A fitted model's guesses (not simulated directly).

According to ML-r²SCAN, quasi-harmonic to first order, tetragonal Pr5Al4B6C10 (P4mm) has a mean linear thermal expansion coefficient at room temperature from r2SCAN of 6 10⁻⁶/K.
At the ML-r2SCAN level, Li4TaNb3O12 (Pna21) (at 300 K) shows a lattice thermal conductivity without isotope scattering of 3.0 W/mK.
According to ML-r2SCAN, Ba2PtMn (R3m) has a G of 6 GPa.
At the ML-r²SCAN+rVV10 level, a Pb2O3 (10-1)/CaGa2As2 (11-20) stack (remark: this method failed a lab check) shows a work of separation per unit area of 1.8 J/m2.
At the ML-r2SCAN level, a dilute Si solute in Au (Fm-3m) shows an impurity solution energy relative to its pure element of 1.0 eV.
At the ML-r2SCAN level, a neutral In vacancy in BaAu3In3 (Pmmn) (In-rich) shows an E_f of 1.1 eV.
At the ML-r2SCAN level, CaFe3B2 (P6/mmm) shows a G of 93 GPa.
According to ML-r²SCAN+rVV10 with HSE06 band edges, Ca-ended orthorhombic perovskite-structured CaSnO3 (010) covered by Au (111) has an electron barrier height of 1.6 eV.
According to ML-r2SCAN, trigonal Er3CZr2 (P-3m1) has an enthalpy of formation of -0.2 eV per atom.
According to ML-r²SCAN with HSE06 band edges, the point defect Co(Li) in monoclinic LiBa2ReN4 (P2_1/m) (remark: further charges may be stable) has a (+/0) thermodynamic transition level above the valence band edge of 2.2 eV.
According to ML-r²SCAN+rVV10 with HSE06 band edges, F-43m GaP(100) on F-43m GaAs(110) has a ΔEv (GaP relative to GaAs) of -0.5 eV.
At the ML-r2SCAN level, orthorhombic Al6Ga2BiP3Pd32 (Pmm2) shows an enthalpy of formation of -0.6 eV per atom.
At the ML-HSE06 level, rhombohedral MgHfN2 (R-3m) shows an ε∞ of 6.6.
At the ML-r²SCAN with HSE06 band edges level, the point defect Al(Zn) in monoclinic Bi6ZnO7(PO4)2 (C2) (growth conditions most conducive to defect formation) (remark: further charges may be stable) shows a defect formation energy at mid-gap of -0.5 eV.
At the ML-r2SCAN level, a neutral Er vacancy in Er4CdS2 (Cmcm) (Er-rich) shows an E_f of 1.8 eV.
According to ML-r²SCAN with HSE06 band edges, Pt2Ge on O-terminated diamond(001) (remark: this method failed a lab check) has an electron barrier height of 2.7 eV.